These calculated values have been blurred a little, so none is exact.

For the (+4/+2) charge transition level above the VBM for a S-on-C substitution paired with an O-on-C substitution in 4H-SiC (remark: O_C–S_C(+4) may not be converged), the approximate r2SCAN meta-GGA value is -0.18 eV.
The metastable (+1/0) charge transition level below the CBM for a N-on-O substitution paired with a C-on-O substitution in monoclinic HfO2 (remark: a level of C_O–N_O may be missing), according to approximate HSE06 hybrid DFT, is about 2.49 eV.
The approximate HSE06 hybrid DFT functional places the complex binding energy (neutral pair from neutral constituents, positive if bound) for Li on Ga's site next to Sc on Ga's site in wurtzite GaN (P63mc) at -0.63 eV.
Result for the O vacancy paired with a Zn-on-Ga antisite defect in InGaZnO4 (P2/m, modeled as an ordered alloy), approximate r2SCAN meta-GGA level, complex binding energy (Zn_Ga′ + V_O^× -> (Zn_Ga-V_O)′, positive if bound): 0.1 eV.
Note on B interstitial migration in zinc-blende CdTe (charge state +3): migration energy (E_m) for three-dimensional transport with approximate r2SCAN meta-GGA is about 0.7 eV.
The lowest total energy found for defects 3.23 Å apart minus that of the nearest pair in the +2 charge state for Ge on Ga's site next to S on N's site in wurtzite GaN (P63mc), according to approximate r2SCAN meta-GGA, is about -0.08 eV.
For the relative energy E_rel on a lattice site in the 1st atomic plane of Ge (main interface site taken as zero) of Zn in place of Ge or Si at the interface of Si0.5Ge0.5 on Ge(001) (1.55×10¹⁴ per cm²) (remark: the alloy is an ordered stand-in), approximate r2SCAN meta-GGA yields 0.1 eV.
For a Li-on-Be substitution paired with a B-on-Be substitution in wurtzite BeO (P63mc) (remark: B_Be–Li_Be(-6) can rearrange into a lower defect; some electrons of B_Be–Li_Be(-6) may be the host's own; B_Be–Li_Be(-6) may not be converged), the metastable (-5/-6) charge transition level below the CBM expected from approximate HSE06 hybrid DFT is 0.37 eV.
The ΔE (main interface site → interfacial interstitial site) that approximate HSE06 hybrid DFT assigns to Cl as an interstitial at the interface of In0.5Ga0.5As on InP(001) (1.43×10¹⁴ per cm²) (remark: a nearly equal site gives another shift) is about 0.0 eV.
